Estimated by a model fitted to DFT

estimated r2SCAN+rVV10 gives Pmn21 Cu3AsS4(010) on R-3m KSmS2(0001) a W_sep of 0.26 J m-2.
estimated r2SCAN+rVV10 predicts that NbRu(110) [P4/mmm] grown on LiAlSi(100) [F4̄3m] (remark: this method failed a lab check: work of separation) has a W_sep of 3.56 J m-2.
estimated r2SCAN+rVV10 gives Ba₂CaWO₆(001) [I4/m] grown on CaNb₂O₄(100) [Pbcm] a W_sep of 1.55 J m-2.
estimated r2SCAN+rVV10 predicts that PbTiO₃(210) [P4mm] grown on KCl(110) [Fm3̄m] has a W_sep of 0.68 J m-2.
estimated r2SCAN+rVV10 predicts that Sb₂TeSe₂(0001) [R3m] grown on BaTe(100) [Fm3̄m] has a W_sep of 0.34 J m-2.
estimated r2SCAN+rVV10 gives MgTe(101̄0) [P6₃mc] grown on Ag₂BaS₂(0001) [P3̄m1] a W_sep of 0.77 J m-2.
estimated r2SCAN+rVV10 predicts that Ba₂ZnBi₂(010) [Ibam] grown on TeO₃(011̄2) [R3̄c] has a W_sep of 2.66 J m-2.
estimated r2SCAN+rVV10 predicts that RbPrSe₂(0001) [R3̄m] grown on AgAlTe₂(101) [I4̄2d] has a W_sep of 0.28 J m-2.